Properties predicted by machine learning for possibly hypothetical materials (not simulated directly)

crystal	symmetry	functional	cohesive energy (E$_{coh}$) [eV atom⁻¹]
SrAlSiH	P3m1, trigonal	ML-r2SCAN	3.6
Ca$_{2}$Hg$_{2}$ZrGe$_{3}$O$_{12}$	P2$_{1}$/c, monoclinic	ML-r2SCAN	5.0
MgAl$_{5}$InNi	I422, tetragonal	ML-r2SCAN	3.4
GaVO$_{2}$	P-6m2, hexagonal	ML-r2SCAN	5.2
Zr$_{8}$Bi$_{2}$B$_{3}$C$_{6}$	Pmmm, orthorhombic	ML-r2SCAN	6.9
Ca2Zn5Bi3	Cmc21	ML-r2SCAN	2.2
Ti5CuSe10	P-1	ML-r2SCAN	4.5
La$_{2}$In$_{3}$Zn	Pmm2, orthorhombic	ML-r2SCAN	3.4
Sr$_{5}$Sn$_{2}$As$_{6}$	Pbam, orthorhombic	ML-r2SCAN+rVV10	3.8
Y2Pt2Sn3	Imm2	ML-r2SCAN	5.1
NaLuF$_{4}$	P4/nmm, tetragonal	ML-r2SCAN+rVV10	5.5
K$_{6}$I$_{5}$Br	C2/m, monoclinic	ML-r2SCAN+rVV10	2.9
Sr5In4Te4S7	Imm2	ML-r2SCAN	3.9
Li$_{2}$CdTeS	Ima2, orthorhombic	ML-r2SCAN	3.0
LuPu$_{2}$Sr$_{6}$	Immm, orthorhombic	ML-r2SCAN	2.3
Tl$_{2}$Bi$_{15}$S$_{12}$	I-43d, cubic	ML-r2SCAN+rVV10	3.0
Hf$_{5}$CrC$_{4}$	C2/m, monoclinic	ML-r2SCAN	7.3
PdCuIn$_{2}$	Fm-3m, cubic	ML-r2SCAN	3.5
Li$_{2}$W$_{2}$O$_{7}$	C2/m, monoclinic	ML-r2SCAN	5.9
Na$_{2}$Cr$_{2}$O$_{7}$	P-1, triclinic	ML-r2SCAN	4.6
Tl$_{3}$HgCd$_{2}$F$_{9}$	P6$_{3}$/mmc, hexagonal	ML-r2SCAN	3.2
Hf5Zr3TaN3	R3m	ML-r2SCAN	6.9
Cu$_{2}$CdSiTe$_{4}$	Pmn2$_{1}$, orthorhombic	ML-r2SCAN	3.0
CrCoB6Ir5	Pma2	ML-r2SCAN	6.5
CaZnO$_{2}$	R-3m, rhombohedral	ML-r2SCAN+rVV10	4.7
MgSnTe$_{2}$	P6$_{3}$mc, hexagonal	ML-r2SCAN+rVV10	3.2
Nb$_{6}$GeRu$_{3}$O$_{18}$	Fd-3m, cubic	ML-r2SCAN	6.3
LaCo$_{2}$Al$_{2}$	P4/nmm, tetragonal	ML-r2SCAN	4.4
Mg3Ti13	Amm2	ML-r2SCAN	4.1
Cr3Rh4Si	I4/mmm	ML-r2SCAN	5.0
C$_{15}$H$_{10}$BrClO$_{3}$	P-1, triclinic	ML-r2SCAN+rVV10	5.2
Al$_{2}$Pd$_{3}$In$_{5}$	Cmc2$_{1}$, orthorhombic	ML-r2SCAN	3.6